Surrogate-model predictions

1. cubic zirconium dodecaboride (111)/cubic tantalum (111) interface: surrogate r2SCAN+rVV10 work of separation 5.67 J/m²
2. cubic carbon (111)/cubic aluminum phosphide (110) interface: surrogate r2SCAN+rVV10 work of separation 3.09 J/m²
3. orthorhombic copper germanium telluride (121)/trigonal lead metaantimonate (112̄0) interface: surrogate r2SCAN+rVV10 (remark: this method failed a lab check: work of separation) work of separation 0.96 J/m²
4. hexagonal tantalum disilicide (101̄1)/orthorhombic lead bromide (001) interface: surrogate r2SCAN+rVV10 (remark: this method failed a lab check: work of separation) work of separation 0.76 J/m²
5. orthorhombic Ca₃Ti₂O₇ (100)/cubic silver chloride (100) interface: surrogate r2SCAN+rVV10 work of separation 1.08 J/m²
6. cubic zinc telluride (110)/orthorhombic Sr₂In₂O₅ (100) interface: surrogate r2SCAN+rVV10 work of separation 1.68 J/m²
7. cubic lead telluride (111)/orthorhombic barium zinc oxysulfide (011) interface: surrogate r2SCAN+rVV10 work of separation 0.51 J/m²
8. tetragonal TaRu (101)/cubic YIr₂ (111) interface: surrogate r2SCAN+rVV10 work of separation 4.27 J/m²
9. hexagonal indium nitride (112̄0)/cubic potassium magnesium fluoride (110) interface: surrogate r2SCAN+rVV10 work of separation 0.87 J/m²
10. Na(110) on N-ended Ti3AlN(111) (antiperovskite structure): surrogate r2SCAN+rVV10 (remark: this method has passed no lab check, and failed one on pairs that react) work of separation 1.22 J/m²
11. tetragonal Nb₃B₂ (100)/tetragonal Mo₃B₂ (100) interface: surrogate r2SCAN+rVV10 work of separation 7.86 J/m²
12. tetragonal NbPd₃ (112)/tetragonal nickel fluoride (110) interface: surrogate r2SCAN+rVV10 (remark: this method failed a lab check: work of separation) work of separation 1.08 J/m²
13. rhombohedral RbLaSe₂ (101̄4)/cubic Hg₃S₂Cl₂ (100) interface: surrogate r2SCAN+rVV10 work of separation 0.84 J/m²
14. tetragonal copper dialuminide (110)/cubic zinc telluride (111)A interface: surrogate r2SCAN+rVV10 (remark: this method failed a lab check: work of separation) work of separation 1.11 J/m²
15. tetragonal NdSF (001)/hexagonal indium nitride (101̄0) interface: surrogate r2SCAN+rVV10 work of separation 0.99 J/m²
16. orthorhombic nickel diantimonide (101)/monoclinic magnesium metavanadate (001) interface: surrogate r2SCAN+rVV10 (remark: this method failed a lab check: work of separation) work of separation 0.45 J/m²
17. cubic platinum (111)/cubic trimolybdenum silicide (110) interface: surrogate r2SCAN+rVV10 work of separation 5.07 J/m²
18. orthorhombic tungsten diphosphide (010)/tetragonal niobium arsenide (103) interface: surrogate r2SCAN+rVV10 work of separation 1.18 J/m²
19. cubic MgAg (110)/cubic silicon (110) interface: surrogate r2SCAN+rVV10 (remark: this method failed a lab check: work of separation) work of separation 2.1 J/m²
20. P42/mnm CoGa3(001) on R-3m AgScO2(01-12): surrogate r2SCAN+rVV10 (remark: this method failed a lab check: work of separation) work of separation 1.48 J/m²
21. scandium (0001) on an yttrium fluoride (001) (β-YF3 type) substrate: surrogate r2SCAN+rVV10 (remark: this method failed a lab check: a work of adhesion's change between two substrates) work of separation 1.4 J/m²
22. tetragonal TaMoN (001)/cubic barium telluride (100) interface: surrogate r2SCAN+rVV10 (remark: this method failed a lab check: work of separation) work of separation 0.78 J/m²
23. P4132 Ta3Al2C(110) on Pca21 HfO2(110): surrogate r2SCAN+rVV10 (remark: this method failed a lab check: work of separation) work of separation 2.51 J/m²
24. orthorhombic Mg₂PN₃ (100)/rhombohedral magnesium cyanamide (112̄0) interface: surrogate r2SCAN+rVV10 work of separation 0.88 J/m²